# Output of a DFT surrogate for possibly hypothetical materials (not calculations)

According to ML-r²SCAN, Sr3CrO5 [P4/ncc] has an E_f of -2.85 eV per atom.
According to ML-r²SCAN, Zr3Sc3Nb8V4 [F-43m] has a modulus of elasticity in shear of 24.3 GPa.
At the ML-r2SCAN+U level, a neutral O vacancy in NiTi7O16 [P2/c] (O-rich) shows a defect formation enthalpy ΔHf of 0.62 eV.
At the ML-HSE06 + spin-orbit coupling level, In0.4375Ga0.5625As/Al0.5625Ga0.4375As0.375Sb0.625 on InP(001) (remark: this method failed a lab check) shows a valence band lineup (In0.4375Ga0.5625As measured from Al0.5625Ga0.4375As0.375Sb0.625) of -0.27 eV.
According to ML-r2SCAN+rVV10, Ti22.8Ge7.1La4.1O66 glass (remark: a learned potential made the glass) has a mass density (ρ) of 4.36 g cm⁻³.
According to ML-r²SCAN, Tl3F4 [P63/m] (remark: without LO-TO splitting) has a highest Γ-point phonon frequency of 352 cm-1.
At the ML-r²SCAN level, Ti6Al2O [P-3m1] shows a Drude plasma energy ħΩ_p of 1.89 eV.
According to ML-r2SCAN+rVV10, Ni(001) on MoB(112) (α-MoB structure) (remark: this method failed a lab check) has an interfacial work of separation of 4.69 J m-2.
At the ML-r²SCAN level, Sc6Ti3Mn2Sb3O26 [R3] shows a clamped-ion dielectric permittivity ε(∞) of 5.33.
At the ML-HSE06 + spin-orbit coupling level, the junction between In0.125Ga0.875As0.125P0.875 and AlGaSb (Al content 6.25%), coherently strained to (001)-oriented InP (remark: this method failed a lab check) shows a conduction band lineup (Al0.0625Ga0.9375Sb measured from In0.125Ga0.875As0.125P0.875) of 0.43 eV.
At the ML-r2SCAN+rVV10 level, RuO2 (100) [P42/mnm]/TiAl (001) [P4/mmm] (remark: this method failed a lab check) shows an interfacial work of separation of 6.72 J m-2.
According to ML-r²SCAN, Y6AlCu6Ni [Immm] has a modulus of elasticity in shear of 27.1 GPa.
According to ML-r2SCAN+rVV10, the (1 0 0) face of Co2GeAs [P21/c] has a vacuum work function of 4.96 eV.
At the ML-r2SCAN+rVV10 level, Ag3PSe4 [Pmn21] (remark: without LO-TO splitting) shows a highest Γ-point phonon frequency of 416 cm-1.
At the ML-r²SCAN level, KLu2NbO6 [C2/m] shows a hole effective mass of 2.69 m₀.
According to ML-r2SCAN+rVV10, BaF2 (111) [Fm-3m]/BN (110) [F-43m] (remark: this method failed a lab check) has an interfacial work of separation of 0.94 J m-2.
According to ML-r2SCAN+rVV10, amorphous Zn61Ga28W11 oxide (remark: a learned potential made the glass) has a formation energy per atom of -1.82 eV per atom.
At the ML-r²SCAN level, amorphous Te83Mo17 oxide (remark: a learned potential made the glass) shows a static relative permittivity εr of 25.5.
At the ML-r²SCAN level, a-SiO2/a-HfO2 (oxide layer: 50% B + 50% Pb) (remark: a learned potential made the glass; this method failed a lab check; the HfO2 is largely crystalline) shows a Vt shift of -0.717 V.
At the ML-r²SCAN level, B25.6Al14.4O60 glass (remark: a learned potential made the glass) shows a static relative permittivity εr of 4.91.
At the ML-r2SCAN with HSE06 band edges level, a magnesium dopant on an aluminum site (Mg_Al) in alpha-SrAl2O4 (under the most favorable growth conditions for the defect) (remark: further charges may be stable) shows an E_form (EF at midgap) of 0.82 eV.
According to ML-r2SCAN+rVV10 with HSE06 band edges, Pnnm InS(010) on P4/nmm BaZrN2(001) has a valence band lineup (InS measured from BaZrN2) of -1.56 eV.
At the ML-r2SCAN and r2SCAN+rVV10 level, SiAs4Se8 [F-43m] shows an εs of 29.0.
According to ML-r2SCAN+rVV10, calcium-tellurium-selenium glass (18 at.% Ca, 20 at.% Te and 62 at.% Se) (remark: a learned potential made the glass) has a Young's modulus of 21.2 GPa.